We used a machine-learned model to estimate what the named method would give for every value below; these are not calculations or measurements. Some random noise has been added.

With the ML-DFT-HSE06 functional, the binding energy (positive if they attract) (between neutral defects) for a Ni–Au defect pair (Ni_i–Au_Si) in diamond cubic Si works out to about 1.43 eV.
Checked the ML-DFT-HSE06 E_bind for neutral pair from neutral constituents (isolated defects minus complex) for a Se–F defect pair (Se_O–Fᵢ) in antiferrodistortive strontium titanium trioxide and got 0.17 eV.
The ML-DFT-HSE06 data give the complex binding energy (neutral pair from neutral constituents, energy released on pairing) for the (As_{C}–Cl_{C}) defect complex in 3C-silicon carbide (F-43m) as about 0.54 eV.
Q: What is the ML-DFT-HSE06 defect-pair binding energy (all species neutral, positive for attraction) for one fluorine atom in place of a host Mo atom adjacent to a single aluminum adatom in ML MoTe$_{2}$? A: 3.3 eV.
If ML-r²SCAN+rVV10 is used for Ti-terminated Ti$_{5}$Si$_{3}$ (10$\bar{1}$1) covered first with oxygen at a coverage of 0.89 ML and then with TiAl (101) (remark: this method has passed no lab check, and failed one on pairs that react), the resulting separation energy per unit area (after relaxation, impurity kept on the side that minimizes the energy) is 2.39 J m⁻².
The ML-DFT-HSE06 value of the binding energy (positive if they attract) (between neutral defects) for a substitutional Ru impurity at the Si site neighboring a substitutional S impurity at the Ge site in zinc-blende Si₀.₅Ge₀.₅ (No. 216, ordered arrangement of the alloy atoms) is 1.9 eV.
Question: For the Mn_i-S_i associate in alpha-Al2O3 (R-3c, no. 167), what is the binding energy (positive if they attract) (between neutral defects) in ML-DFT-HSE06? Answer: about 4.0 eV.
For a pair made of an interstitial carbon atom and an interstitial iron atom (C_i–Fe_i) in zinc blende Si0.5Ge0.5 (ordered alloy phase), ML-DFT-HSE06 gives the association energy (neutral defects, positive if bound) as 1.76 eV.
For the lithium interstitial in the interfacial region of amorphous Al$_{2}$O$_{3}$/Si (100) (remark: an idealized interface; a learned potential made the glass), the ML-DFT-r2SCAN interfacial dopant segregation energy is about -1.71 eV.
Here the complex binding energy (neutral pair from neutral constituents, energy released on pairing) for the Sc–S complex (Sc_i–S_i) in theta-aluminum(III) oxide is given by ML-DFT-HSE06 as 4.85 eV.
For an interface between HfMo$_{2}$ (relaxed from COD 1522747) and SiGe (100) containing a single sulfur interstitial (remark: an idealized interface), the dopant segregation energy (best interface site relative to the semiconductor interior, negative if the interface is preferred) expected from ML-DFT-r2SCAN is -4.2 eV.
